crystal & space group & system & functional & remark & result \\
\hline
Pb$_2$Hf$_5$N$_4$ & P$\bar{3}$m1 & - & ML-r2SCAN+rVV10 & without LO-TO splitting & top optical phonon 598 cm-1 \\
Pd$_5$In$_3$ deposited on SiGe(110) & - & - & ML-r2SCAN with HSE06 band edges & this method failed a lab check & electron barrier 0.75 eV \\
DyCl$_3$(010) (Cmcm)/BeO$_2$H$_2$(001) (P2$_1$2$_1$2$_1$) interface & - & - & ML-r2SCAN+rVV10 with HSE06 band edges & 4f levels left out & valence offset (film less substrate) 0.35 eV \\
YSc$_3$S$_6$ & P2$_1$/m & at 300 K & ML-r2SCAN & - & isotopically pure lattice thermal conductivity 3.4 W/(m K) \\
RbTbSe$_2$(0001) (R$\bar{3}$m) on a Cr$_3$C(010) (Pnma) substrate & - & - & ML-r2SCAN+rVV10 & this method failed a lab check & work of separation 0.49 J/m² \\
Sr2Sn & Fd-3m & - & ML-r2SCAN & - & energy of formation -0.68 eV/atom \\
VSb$_3$As$_3$PO$_{16}$ & Pc & - & ML-r2SCAN & without LO-TO splitting & top optical phonon 1067 cm-1 \\
1L ZrNCl/Pb(100) interface & - & - & ML-r2SCAN+rVV10 & - & unrelaxed work of separation 0.28 J/m² \\
amorphous Ta0.9Ge0.1O1.49N0.64 on GaN & - & - & ML-r2SCAN with hybrid band edges & a learned potential made the glass; this method failed a lab check & electron barrier 0.66 eV \\
Li5AlO4 & Pbca & C on O's site, in the growth that favours it most & ML-r2SCAN with HSE06 band edges & further charges may be stable & formation energy with Fermi level in mid gap 3.64 eV \\
WTe$_2$O$_7$ & Pmn2$_1$ & - & ML-r2SCAN & without LO-TO splitting & top optical phonon 965 cm-1 \\
GaN–a-P$_{0.7}$Si$_{0.3}$O$_{2.35}$ interface & - & - & ML-r2SCAN with hybrid band edges & a learned potential made the glass; this method failed a lab check & electron barrier 4.69 eV \\
Y8InAl7O24 & R3c & - & ML-r2SCAN & without LO-TO splitting & top optical phonon 777 cm-1 \\
Mg$_2$NiIn & P4/mmm & - & ML-r2SCAN & - & energy of formation -0.11 eV/atom \\
LaPt2Si & P6222 & Pt migration by the vacancy mechanism, path: the easiest & ML-r2SCAN on a learned potential's paths & - & migration barrier 1.29 eV \\
interface of GaAsSb (Sb content 50%) with Zn$_{0.3125}$Cd$_{0.25}$Mg$_{0.4375}$Se on CdSe(001) & - & - & ML-HSE06 with spin–orbit coupling & this method failed a lab check & electron barrier from the first layer into the second 0.29 eV \\